Task: estimate the ML-r²SCAN+rVV10 result for R-3m RbTbS2(0001) on P63mc CdS(0001)A (remark: this method failed a lab check).
Answer: ideal work of separation (W<sub>sep</sub>) 0.47 J/m2

Q: What does ML-r²SCAN, averaged at 300 K, over all directions give for ScAgTe<sub>2</sub> in Fd-3m, no. 227?
A: The avg. m<sub>h</sub>* is 0.297 m₀.

Task: estimate the ML-r2SCAN meta-GGA result for Ag2WI4O14 in C2/c.
Answer: hole effective mass 7.4 m₀

Q: What does ML-r²SCAN with HSE06 band edges give for a film of HfN on Si (110), with Be segregated at the interface (remark: this method failed a lab check)?
A: The electron barrier height is 0.51 eV.

Task: estimate the ML-r2SCAN meta-GGA result for the (111) face of SnMg<sub>16</sub>Zn<sub>15</sub>Te<sub>32</sub> in I-4m2, no. 119.
Answer: E<sub>surf</sub> 0.39 J/m2

Task: estimate the ML-r2SCAN meta-GGA result for the (001) face of Sr<sub>2</sub>Ca<sub>5</sub>O<sub>8</sub> in Immm, no. 71.
Answer: E<sub>surf</sub> 0.64 J/m2

Task: estimate the ML-r2SCAN meta-GGA result for the Ti–Sr exchange defect in Ti<sub>2</sub>SrO<sub>6</sub> in P-31m, no. 162 (charge: 0).
Answer: ΔE for site exchange of a nearby atom pair 4.35 eV

Q: What does ML-HSE06 on a learned potential's paths give for La migration by the interstitial mechanism in Ba3La2Sb4 in P21/m (charge: 2, path: the easiest)?
A: The migration energy is 1.01 eV.

Task: estimate the ML-r²SCAN+D3 result for a-Ga<sub>0.11</sub>Ge<sub>0.25</sub>Si<sub>0.09</sub>Te<sub>0.45</sub>S<sub>0.1</sub> (remark: a learned potential made the glass).
Answer: predicted electronic band gap ignoring tail states 1.22 eV

Q: What does ML-r2SCAN meta-GGA give for NiEuSi<sub>3</sub> in I4mm, no. 107?
A: The predicted band gap E<sub>g</sub> is 0.00 eV.

Q: What does ML-r²SCAN with HSE06's shift give for a-Zr<sub>0.34</sub>As<sub>0.5</sub>Se<sub>0.16</sub> (remark: a learned potential made the glass; this method failed a lab check)?
A: The predicted Tauc band gap is 1.96 eV.

Task: estimate the ML-r²SCAN with HSE06's shift result for a-Y<sub>0.91</sub>Ti<sub>0.09</sub>O<sub>1.545</sub> (remark: a learned potential made the glass; this method failed a lab check).
Answer: predicted Tauc band gap 4.65 eV

Task: estimate the ML-r²SCAN with HSE06's shift result for amorphous As21Sb42Se37 (remark: a learned potential made the glass; this method failed a lab check).
Answer: predicted Tauc band gap 0.71 eV

Q: What does an ML model of the study of a defect (r²SCAN, against HSE06's band edges) give for a Se dopant on an As site (Se<sub>As</sub>) in MgSr<sub>2</sub>AsP in Cmc2<sub>1</sub>, no. 36 (remark: further charges may be stable)?
A: The defect formation energy at mid-gap under the most favorable growth conditions is 0.16 eV.

Task: estimate the ML-HSE06 hybrid DFT result for AgInSe2 in P-1.
Answer: ε<sub>∞</sub> 7.40

Q: What does ML-r²SCAN+U give for NiSbAsO<sub>4</sub> in Pbam, no. 55?
A: The shear modulus G is 32.6 GPa.